Surrogate-model predictions

wurtzite GaN, nearest-neighbor pair of a manganese atom occupying a gallium site and iron on the gallium site by ML-predicted HSE06 → pair binding energy for a Fermi level at mid-gap 0.22 eV
wurtzite AlN, complex of Re substituting for Al and Si on the Al site by estimated HSE06 → binding energy, neutral complex from neutral partners 1.77 eV
tungstenite (WS2) (space group P63/mmc), Re_W-Se_S pair by ML-estimated HSE06 → binding energy (attraction positive) for Re_W(0) + Se_S(0) → Re_W–Se_S(0) -0.06 eV
Hf0.5Zr0.5O2 in hafnia's polar orthorhombic form, with Hf and Zr in alternate (001) planes, W occupying one Hf site as a nearest neighbour of the Co_i defect by surrogate HSE06 → binding energy (positive if they attract) (W_Hf(+2) + Co_i(+2) → W_Hf–Co_i(+4)) -0.39 eV
wurtzite ZnO, extra, interstitial Mn atom beside Sr on the Zn site by surrogate HSE06 → defect-pair binding energy for Sr_Zn(0) + Mn_i(+4) → Sr_Zn–Mn_i(+4) -0.06 eV
α-Al2O3 (space group R-3c), Ca_Al-Nb_Al pair by surrogate HSE06 → binding energy associated with Ca_Al(-1) + Nb_Al(+1) → Ca_Al–Nb_Al(0) 0.65 eV
quartz (SiO2) (space group P3221), Na at an interstitial site immediately neighbouring a single Y atom replacing Si by ML-estimated HSE06 → binding energy at E_F = the conduction band's bottom 0.2 eV
wurtzite BeO, selenium in place of one oxygen atom beside boron in place of one beryllium atom by surrogate HSE06 → pair binding energy at total charge +2 -0.17 eV
3C-SiC, Pt occupying one C site as a nearest neighbour of a single B atom replacing Si by estimated HSE06 → charge-conserving binding energy for B_Si(-1) + Pt_C(+2) → B_Si–Pt_C(+1) 2.9 eV
monoclinic HfO2, niobium in place of one hafnium atom next to zirconium at a hafnium site by estimated HSE06 → fixed-charge binding energy for Nb_Hf(+1) + Zr_Hf(0) → Nb_Hf–Zr_Hf(+1) 0 eV
zinc-blende GaSb, Mg on Ga's site next to Sc on Ga's site by ML-predicted HSE06 → E_B (neutral) 0 eV
silicon-I, defect pair of Se on a lattice site and a vanadium interstitial by ML-estimated DFT-HSE06 → pair binding energy ((Se_Si-vanadium_i)^× formed from Se_Si^× + vanadium_i^×, > 0 is attractive) 1.23 eV
monoclinic ZrO2 (space group P21/c), interstitial Cu atom as a nearest neighbour of the Ga-on-O substitution by estimated HSE06 → association energy for Ga_O(+3) + Cu_i(+1) → Ga_O–Cu_i(+4) 0.18 eV
β-Ga2O3 (space group C2/m), single Mg atom replacing Ga and As at a site normally held by O on neighbouring sites by ML-estimated HSE06 → association energy for As_O(0) + Mg_Ga(-1) → As_O–Mg_Ga(-1) -0.16 eV
rutile SnO2, interstitial Be next to interstitial N by surrogate HSE06 → Fermi-level-dependent binding energy at the valence band's top -1.51 eV
tetragonal SrTiO3 (space group I4/mcm), complex of the Ta_Ti substitutional defect and Be occupying one Ti site at nearest-neighbour separation by ML-predicted HSE06 → binding energy of the -1 complex 0.07 eV
InGaZnO4 (space group P2/m), Sc replacing a Zn atom beside a F atom occupying an O site, an ordered alloy by ML-predicted HSE06 → binding energy for all-neutral constituents -0.34 eV
zinc-blende GaAs (space group F-43m), In_Ga-Sc_Ga pair by ML-predicted HSE06 → binding energy with pair and constituents neutral -0.01 eV
C (space group Fd-3m), complex of barium at a carbon site and an iron atom at an interstitial site by surrogate HSE06 → binding energy (positive if they attract) (between neutral defects) 5.27 eV
cubic BN, complex of a single Be atom replacing B and the Y-on-B substitution at nearest-neighbour separation by surrogate HSE06 → defect-pair binding energy for Be_B(-1) + Y_B(+2) → Be_B–Y_B(+1) 1.61 eV
rutile TiO2, substitutional C on the O sublattice paired with a Fe interstitial by surrogate HSE06 → association energy for C_O(+1) + Fe_i(+1) → C_O–Fe_i(+2) 0.76 eV
SiGe, ordered as zinc blende (the real alloy is random), Zn at a Si site beside substitutional Al on the Si sublattice by ML-predicted HSE06 → binding energy of the -2 complex -0.21 eV
hexagonal La2O3 (space group P-3m1), 1NN complex of S occupying one O site with a vacant La site by ML-estimated HSE06 → charge-neutral pair binding energy 4.33 eV
bixbyite In2O3, P_O-O_i complex by ML-HSE06 → neutral binding energy 1.98 eV